Approximate values: calculated results with some random noise added.

The approximate r2SCAN data give the upper limit on E_mig for 3D diffusion for migration of the hydrogen interstitial in hexagonal beryllia (BeO) (P63mc, hexagonal, wurtzite, singly negative) as about 1.24 eV.
Modelling Na migration by the interstitial mechanism in Al2O3 (R-3c, corundum, charge +1) with approximate r2SCAN, one finds that the upper limit on E_mig for 3D diffusion is 4.32 eV.
What does approximate r2SCAN give for the upper limit on E_mig for (0 1 0) in-plane diffusion of migration of the iron interstitial in orthorhombic hafnium dioxide (HfO2) (Pca21, orthorhombic, polar orthorhombic, triply positive, unpaired electrons: 1) (remark: If the spin changes on the way, to 5 unpaired electrons, the barrier in r2SCAN could be as low as 2.20 eV; If the spin changes on the way, to 5 unpaired electrons, the barrier in HSE06 could be as low as 2.04 eV; If the spin changes on the way, to 3 unpaired electrons, the barrier in r2SCAN in the smaller cell could be as low as 2.30 eV)? 3.5 eV.
Going by approximate r2SCAN, the upper limit on E_mig for 3D diffusion for N migration by the vacancy mechanism in SiO2 (P3221, α-quartz, on O's site, paired with a vacancy of O, charge -1) (remark: At the highest saddle the closed shell isn't the lowest electronic state) should be 4.77 eV.
Entry for migration of the bromine interstitial in orthorhombic yttrium trifluoride (YF3) (Pnma, orthorhombic, orthorhombic, singly positive): approximate r2SCAN upper limit on E_mig for 3D diffusion = 1.47 eV.
Checked the approximate r2SCAN upper limit on E_mig for 3D diffusion for migration of the nitrogen interstitial in tetragonal stannic oxide (SnO2) (P42/mnm, tetragonal, rutile, triply positive) and got 1.0 eV.
We consider migration of the tantalum interstitial in monoclinic indium gallium zinc oxide (InGaZnO4) (P2/m, monoclinic, ordered crystalline, net charge +5) (remark: The r2SCAN search in the smaller supercell gave a path whose top lies 0.4 eV above this path's highest saddle in that same cell; In r2SCAN a form with the displaced host atom further from the guest, or the host further rearranged, lies up to 1.2 eV below the lowest compact form), for which the approximate r2SCAN upper limit on E_mig for (0 0 1) in-plane diffusion is about 2.07 eV.
For migration of the zirconium interstitial in monoclinic hafnium dioxide (HfO2) (P21/c, monoclinic, monoclinic, net charge +4), the upper limit on E_mig for 3D diffusion expected from approximate r2SCAN is 2.18 eV.
Using approximate r2SCAN, we find that the upper limit on E_mig for (1 0 0) in-plane diffusion for oxygen-vacancy-assisted migration of oxygen-site sulfur in monoclinic aluminium oxide (Al2O3) (C2/m, monoclinic, θ-phase, doubly positive) is 3.61 eV.
Next is migration of the zirconium interstitial in tetragonal stannic oxide (SnO2) (P42/mnm, tetragonal, rutile, net charge +4), where approximate r2SCAN puts the upper limit on E_mig for 3D diffusion at about 1.8 eV.
If you need the upper limit on E_mig for 3D diffusion for migration of the boron interstitial in tetragonal zirconium orthosilicate (ZrSiO4) (I41/amd, tetragonal, zircon-type, triply positive), approximate r2SCAN gives about 2.5 eV.
Here the upper limit on E_mig for (2 0 1) in-plane diffusion for oxygen-vacancy-assisted migration of oxygen-site fluorine in monoclinic aluminium oxide (Al2O3) (C2/m, monoclinic, θ-phase, singly positive) (remark: At the highest saddle the closed shell isn't the lowest electronic state) is given by approximate r2SCAN as 4.43 eV.
With approximate r2SCAN, the upper limit on E_mig for 3D diffusion for migration of the germanium interstitial in hexagonal carborundum (SiC) (P63mc, hexagonal, 4H, net charge 0) is about 1.78 eV.
System: migration of the silver interstitial in tetragonal germanium oxide (GeO2) (P42/mnm, tetragonal, rutile, singly positive); functional: approximate r2SCAN; upper limit on E_mig for 3D diffusion: 1.7 eV.
Approximate r2SCAN puts the upper limit on E_mig for (0 0 1) in-plane diffusion for migration of the tantalum interstitial in monoclinic gallia (Ga2O3) (C2/m, monoclinic, β-phase, net charge +5) (remark: In r2SCAN a form with the displaced host atom further from the guest, or the host further rearranged, lies up to 0.3 eV below the lowest compact form; The r2SCAN search in 240 sites also met a path whose top is at only about 1.6 eV) at about 2.82 eV.
Method: approximate r2SCAN; property: upper limit on E_mig for 3D diffusion; structure: Zr migration by the vacancy mechanism in Ga2O3 (C2/m, β-phase, on Ga's site, paired with a vacancy of Ga, charge -2) (remark: r2SCAN's barrier changed by -0.36 eV from the smaller supercell to the larger, so it may not be converged in the cell's size); value: about 3.2 eV.
